Learned estimates of DFT results for known or invented materials.

a palladium(111) coating on lanthanum gallate (010) was studied in ML-r2SCAN+rVV10 (remark: this method failed a lab check), where its interfacial cleavage energy equals 2.0 J m-2. Within ML-r2SCAN+rVV10, a gold(001) coating on B-terminated aluminum diboride (0001) (remark: this method failed a lab check) is found to have an interfacial cleavage energy of 2.5 J m-2. Re(0001) on LiGaO2(100) (β-NaFeO2 structure) was studied in ML-r2SCAN+rVV10 (remark: this method failed a lab check), where its interfacial cleavage energy equals 2.2 J m-2. a tungsten(110) coating on barium fluoride (111) was studied in ML-r2SCAN+rVV10 (remark: this method failed a lab check), where its interfacial cleavage energy equals 0.7 J m-2.